Learned estimates of DFT results for materials that may not exist (not simulated directly)

* amorphous indium yttrium oxide (Y/(In+Y) = 0.44): ML-r2SCAN+rVV10 (remark: a learned potential made the glass) Young's modulus E 108 GPa
* amorphous InSiZnOx (In:Si:Zn = 79:14:7): ML-r2SCAN+rVV10 (remark: a learned potential made the glass) Young's modulus E 101 GPa
* amorphous Ge–Sb–Te–Se (8 at.% Ge, 10 at.% Sb, 24 at.% Te and 58 at.% Se): ML-r2SCAN+rVV10 (remark: a learned potential made the glass) Young's modulus E 17 GPa
* amorphous B–N (46 at.% B and 54 at.% N, 3.189 g/cc): ML-r2SCAN+rVV10 (remark: a learned potential made the glass) Young's modulus E 547 GPa